Estimates, from a fitted model

Each compound, then its ML-estimated modulus of compression [gigapascals]
stannic chloride (P21/c), 7.6
CeEu3TmS6, 61
RhMgEr (Pnma), 80
N3Pd7, 190
SeO0.9898Au0.0202, 21
InGe7 (Fd-3m), 67
CSeTi2, 170
Ru2AgCo (Fm-3m), 200
PdBiFeS3, 53
ZrCo2O4, 170
Sr3Nb0.98Ta0.02Si2Fe3O14, 100
Si2Os, 220
GeMoO4, 220
WFe3 (P63/mmc), 230
PtCu4Tb, 130
Nb0.95Ti0.05, 170
FePd0.3Ni0.7P6, 140
LaPt0.517N0.423, 100
CsFe2O3 (Cmcm), 57
SnSbH5NO4F, 33
Na2CeAs2Se8 (P21/c), 24
As4H4NIS6, 16
Nd3O4, 140
CsSmV4O12 (C2/c), 56